{"compound": "PbO (lead monoxide)", "space_group": "P4/nmm", "system": "bismuth-for-lead substitution (Bi(Pb))", "method": "ML-DFT-HSE06", "remark": "further charges may be stable", "trap level Et − Ev (0/+) [eV]": 1.90}
{"compound": "PtSc2S4", "space_group": "P-1", "system": "platinum-on-scandium antisite (Pt(Sc))", "method": "ML-DFT-HSE06", "remark": "further charges may be stable", "trap level Et − Ev (0/+) [eV]": 0.46}
{"compound": "Li4SrBi2", "space_group": "I4_1/acd", "system": "cerium-for-lithium substitution (Ce(Li))", "method": "ML-DFT-HSE06", "remark": "further charges may be stable", "trap level Et − Ev (0/+) [eV]": 0.68}
{"compound": "Cu2S", "space_group": "P43212", "system": "F on S's site", "method": "ML-r²SCAN with HSE06 band edges", "remark": "further charges may be stable", "trap level Et − Ev (0/+) [eV]": 1.37}